ML-r²SCAN+rVV10 gives glassy Si0.88Mg0.12O1.88 (remark: a learned potential made the glass) a density of 2.31 g/cm³.

ML-r²SCAN+rVV10 predicts that glassy As-S-Sn (40 at.% S and 20 at.% Sn, balance As) (remark: a learned potential made the glass) has a density of 4.27 g/cm³.